Machine-learning estimates, not calculations

- monoclinic hafnium(IV) oxide, (P_Hf + Liᵢ) complex: estimated DFT-HSE06 (remark: shallow levels aren't counted) charge-state transition level (0/−2) referenced to the VBM 4.6 eV